Estimates, from a fitted model

Columns: ML-estimated direct bandgap [electronvolts]; ML-estimated heat of formation [eV/atom]; ML-estimated highest phonon frequency [cm^-1]; ML-estimated mean atomic volume [Å³]
Lu2Zr2O7 4.71 -3.80 801 12.80
Al0.19Ga1.81O3 5.28 -2.37 788 10.42
K4Ga3HS7 4.00 -1.16 911 24.8
Cu0.6Li0.4In5S8 1.98 -0.74 395 22.5
K3GdBr6 4.92 -2.10 190 35.7
Eu3Na2Sn2Se8 (I-43d) 1.71 -1.39 219 28.7
La0.83Bi1.17S3 1.48 -1.19 300 25.1
Ga4P4Os (P1) 1.81 -0.51 417 18.18